A single tin impurity atom in metallic rhodium (Rh) [Im-3m] was studied in ML-r²SCAN, where its solution energy relative to the elemental solute equals -0.79 eV.

Within ML-r²SCAN, a dilute Mo solute in Ba [P63/mmc] is found to have a solution energy relative to the elemental solute of 1.94 eV.

Within ML-r²SCAN, a dilute Sb solute in Mn [I-43m] is found to have a solution energy relative to the elemental solute of -0.29 eV.

Within ML-r²SCAN, a single selenium impurity atom in molybdenum (Mo) is found to have a solution energy relative to the elemental solute of 1.50 eV.